compound, symmetry, case, theory, remark, result
O2Rh2Se2Sr, "C2/m, #12", 300 K, ML-r²SCAN, -, isotopically pure lattice thermal conductivity 8.4 W/(m K)
β-Al0.25In0.5Ga1.25O3–β-(AlxGa1−x)2O3 (x = 0.625) heterointerface on a (010) β-Al0.5Ga1.5O3 substrate, -, -, an ML model of a dielectric-dependent hybrid + spin-orbit coupling, this method failed a lab check, hole barrier from the first layer into the second 0.26 eV
Cl6NaPuSc (11-24) surface, "P-31c, #163", from the bulk band edges, ML-HSE, -, ionization energy 4.82 eV
BaCrH8Sn2, "P-1, #2", 300 K, ML-r²SCAN+U+rVV10, -, isotopically pure lattice thermal conductivity 1.84 W/(m K)
Ca2ScZrAs4, P2/m, -, "ML-r²SCAN, quasi-harmonic to first order", -, mean linear thermal expansion at 300 K by r2SCAN 11.6 10⁻⁶/K
amorphous Ti65W30Se5 oxide, -, -, ML-r²SCAN+rVV10, a learned potential made the glass, formation energy -2.81 eV/atom
Nb, Im-3m, dilute Hf solute, ML-r²SCAN, -, heat of solution from its element 0.28 eV
ML PdS2 supported on As(01-12), -, -, ML-r²SCAN+rVV10, -, unrelaxed work of separation 0.34 J/m²